Estimates for ideal, clean interfaces

{"formula": "lithium (111) [Im-3m]/tantalum diboride (0001) [P6/mmm]", "xc": "ML-r2SCAN+rVV10", "work of separation [J/m^2]": 3.56}
{"formula": "beryllium sulfide (111)B [F-43m]/strontium yttrium oxide (100) [Pnma]", "xc": "ML-r2SCAN+rVV10", "work of separation [J/m^2]": 1.31}
{"formula": "rhodium (100) [Fm-3m]/yttrium oxyorthogermanate (20-1) [C2/c]", "xc": "ML-r2SCAN+rVV10", "remark": "this method failed a lab check: work of separation", "work of separation [J/m^2]": 1.51}
{"formula": "osmium (10-10) [P63/mmc]/HfIr3 (100) [Pm-3m]", "xc": "ML-r2SCAN+rVV10", "work of separation [J/m^2]": 6.43}
{"formula": "I4/mmm TaNi2(001) on P4/nmm CaHBr(001)", "xc": "ML-r2SCAN+rVV10", "remark": "this method failed a lab check: work of separation", "work of separation [J/m^2]": 0.36}
{"formula": "Fm-3m CaF2(110) on P-43m Cu3TaSe4(110)", "xc": "ML-r2SCAN+rVV10", "work of separation [J/m^2]": 0.56}
{"formula": "zinc oxide (11−20) (wurtzite structure) with a lanthanum (111) overlayer", "xc": "ML-r2SCAN+rVV10", "remark": "this method failed a lab check: a work of adhesion's change between two substrates", "work of separation [J/m^2]": 2.28}
{"formula": "Pt2Ge3 (001) [Pnma]/diplatinum silicide (100) [I4/mmm]", "xc": "ML-r2SCAN+rVV10", "work of separation [J/m^2]": 2.22}
{"formula": "zirconium diboride (10-11) [P6/mmm]/TmTl (111) [Pm-3m]", "xc": "ML-r2SCAN+rVV10", "work of separation [J/m^2]": 2.52}
{"formula": "R-3c Ni3C(01-12) on P63mc AlN(10-10)", "xc": "ML-r2SCAN+rVV10", "remark": "this method failed a lab check: work of separation", "work of separation [J/m^2]": 2.6}
{"formula": "yttrium monosilicide (010) (CrB structure) with a nickel (001) overlayer", "xc": "ML-r2SCAN+rVV10", "remark": "this method has passed no lab check, and failed one on pairs that react", "work of separation [J/m^2]": 3.19}
{"formula": "HoRh (110) [Pm-3m]/MgAu (110) [Pm-3m]", "xc": "ML-r2SCAN+rVV10", "work of separation [J/m^2]": 2.47}
{"formula": "platinum silicide (011) [Pnma]/MnGa (001) [P4/mmm]", "xc": "ML-r2SCAN+rVV10", "work of separation [J/m^2]": 3.13}
{"formula": "iron platinum (101) [P4/mmm]/zirconium pentatelluride (010) [Cmcm]", "xc": "ML-r2SCAN+rVV10", "work of separation [J/m^2]": 0.95}
{"formula": "Si-terminated cobalt monosilicide (111) (FeSi structure) with a tantalum (110) overlayer", "xc": "ML-r2SCAN+rVV10", "remark": "this method has passed no lab check, and failed one on pairs that react", "work of separation [J/m^2]": 4.75}
{"formula": "Pm-3m AuZn(100) on Pnma Co2Si(100)", "xc": "ML-r2SCAN+rVV10", "work of separation [J/m^2]": 3.68}